compound; symmetry; functional; bulk over shear modulus
rhombohedral InPd4Mg2Sb; #166; ML-r2SCAN meta-GGA; 3.37
tetragonal Pb6Sb3O2; #139; ML-r2SCAN+rVV10; 2.74